crystal	symmetry	theory	root-mean-square Fermi velocity [×10⁵ m/s]
Sc2HfAu3	Cmmm	ML-DFT-r2SCAN	4.85
ZrGe5Ga4	P4/mmm	ML-DFT-r2SCAN	8.8
CaZn2GaCo2Ni3	Pnma	ML-DFT-r2SCAN	3.20
Pt2P	P21/c	ML-DFT-r2SCAN	5.03
Co2 Ge9 La2 Ru1 Y1	R3m	ML-DFT-r2SCAN	3.54
Ga6 Na1 Rh14 Sr3 Zn4	P3m1	ML-DFT-r2SCAN	4.24
Ba3 Bi1 O9 Te2	P-3m1	ML-DFT-r2SCAN	5.75
Ca3 Rh1 Si2 Sn3	P-62m	ML-DFT-r2SCAN	5.93
Ag1 Cu4 In3 Sn4	F-43m	ML-DFT-r2SCAN	11.0
N2 Sn1 Zr3	P63/mmc	ML-DFT-r2SCAN	4.92
Ga1 Mg4 Rh1 Ti1	P4/mmm	ML-DFT-r2SCAN	4.25
Al3 Ca3 Cu1	C2/m	ML-DFT-r2SCAN	4.27